Machine-learning estimates, not calculations

When C on Si's site next to interstitial Cr in 4H-SiC (P63mc) is calculated with ML-HSE06 (remark: shallow levels aren't counted), the E(+/2+) - E_VBM is 1.04 eV.

We ran surrogate HSE06 on a nearest-neighbor Ta_Hf–N_i pair in o-HfO2 (Pca2_1, No. 29) (remark: shallow levels aren't counted) and found that its E_CBM - E(6-/5-) is 0.22 eV.